formula & symmetry & theory & refractive index at 589 nm \\
\hline
KFeSiO4 & Pc & ML-r²SCAN+U shifted to the HSE06 gap & 1.66 \\
KAl$_2$Te$_6$ & Cmc2$_1$, #36 & ML-r²SCAN+rVV10 shifted to the HSE06 gap & 3.65 \\
ZnIn$_2$CuO$_5$ & P2$_1$, #4 & ML-r²SCAN shifted to the HSE06 gap & 2.12 \\
lead lutetium tantalate & Pnma, #62 & ML-r²SCAN+rVV10 shifted to the HSE06 gap & 2.40 \\
LiBa$_4$AuO$_6$ & Cmcm, #63 & ML-r²SCAN shifted to the HSE06 gap & 2.09 \\
CdFe$_5$O$_8$ & C2, #5 & ML-r²SCAN+U shifted to the HSE06 gap & 2.39 \\
Li4W4Au4O17 & C2/m & ML-r²SCAN shifted to the HSE06 gap & 2.41 \\
BaZnSiO4 & Pna21 & ML-r²SCAN shifted to the HSE06 gap & 1.72 \\
C11At12Cl2 & P-1 & ML-r²SCAN+rVV10 shifted to the HSE06 gap & 2.63 \\
Cs$_2$SnP$_2$ & Ibam, #72 & ML-r²SCAN+rVV10 shifted to the HSE06 gap & 2.68 \\
RbMg$_2$PaO$_5$ & Immm, #71 & ML-r²SCAN shifted to the HSE06 gap+SOC & 1.83 \\
In$_2$TeSe$_2$ & Cc, #9 & ML-r²SCAN+rVV10 shifted to the HSE06 gap & 3.20 \\
C$_{10}$H$_{13}$MnBr$_2$O$_2$ & P$\bar{1}$, #2 & ML-r²SCAN shifted to the HSE06 gap+SOC & 1.78 \\
Rb$_3$BiP$_2$S$_8$ & P2/m, #10 & ML-r²SCAN+rVV10 shifted to the HSE06 gap & 2.35 \\
Cu$_{20}$Fe$_2$O$_{13}$ & C2, #5 & ML-r²SCAN+U shifted to the HSE06 gap & 2.93 \\
Fr$_4$Ge$_2$BiH$_7$ & P2$_1$, #4 & ML-r²SCAN+rVV10 shifted to the HSE06 gap & 2.45 \\
Si8H7CdFO6 & P-1 & ML-r²SCAN+rVV10 shifted to the HSE06 gap & 1.90 \\
Rb2NaFe(CN)6 & P21/c & ML-r²SCAN shifted to the HSE06 gap & 1.61 \\
Te$_7$P$_4$H$_{11}$Se$_{14}$O & R$\bar{3}$m, #166 & ML-r²SCAN+rVV10 shifted to the HSE06 gap & 3.26 \\
SeOClF & P2$_1$, #4 & ML-r²SCAN shifted to the HSE06 gap & 1.85 \\
MgAl$_2$Te$_4$ & P$\bar{4}$2m, #111 & ML-r²SCAN+rVV10 shifted to the HSE06 gap & 2.80 \\
TiN2S8 & P-4n2 & ML-r²SCAN+rVV10 shifted to the HSE06 gap & 2.81 \\
PbPuBr6 & P-31m & ML-r²SCAN+U+rVV10 shifted to the HSE06 gap & 2.24 \\
Se$_9$H$_{14}$Pa$_4$O$_3$ & Pm, #6 & ML-r²SCAN+rVV10 shifted to the HSE06 gap & 2.48 \\